Learned estimates of DFT results for possibly hypothetical materials (not first-principles results)

With ML-r2SCAN with HSE06 band edges, we obtain for a film of AuSb2 on AlGaN2(0001) (remark: this method failed a lab check) an n-type barrier height of 1.44 eV.
With ML-r2SCAN with HSE06 band edges, we obtain for a film of Yb3Ge5 on 3C-SiC(110) (remark: this method failed a lab check) an n-type barrier height of 0.60 eV.
Calculations on a film of NbO on GaP(001) with ML-r2SCAN with HSE06 band edges (remark: this method failed a lab check) yield an n-type barrier height of 1.23 eV.
With ML-r2SCAN with HSE06 band edges, we obtain for VIr3 on 3C-SiC(001) (remark: this method failed a lab check) an n-type barrier height of 0.76 eV.
Calculations on a film of Ti5Ge3 on Ge(110) with ML-r2SCAN with HSE06 band edges (remark: this method failed a lab check) yield an n-type barrier height of 0.52 eV.
Calculations on a film of Pt3In on Ga2AsP(110) with ML-r2SCAN with HSE06 band edges (remark: this method failed a lab check) yield an n-type barrier height of 1.15 eV.
With ML-r2SCAN with HSE06 band edges, we obtain for a film of ZrCr2 on 3C-SiC(110) (remark: this method failed a lab check) an n-type barrier height of 0.48 eV.
With ML-r2SCAN with HSE06 band edges, we obtain for a film of ScPt on GaN(10-10) (remark: this method failed a lab check) an n-type barrier height of 0.76 eV.
Calculations on Pd2Ga on GaAs(110) with ML-r2SCAN with HSE06 band edges (remark: this method failed a lab check) yield an n-type barrier height of 0.71 eV.
Calculations on Sc5Si3 on AlGaSb2(001) with ML-r2SCAN with HSE06 band edges (remark: this method failed a lab check) yield an n-type barrier height of 0.35 eV.
With ML-r2SCAN with HSE06 band edges, we obtain for a film of Hf5Si3 on N-terminated diamond(110) (remark: this method failed a lab check) an n-type barrier height of 2.66 eV.
Calculations on a film of PdSn4 on InGaP2(001) with ML-r2SCAN with HSE06 band edges (remark: this method failed a lab check) yield an n-type barrier height of 0.91 eV.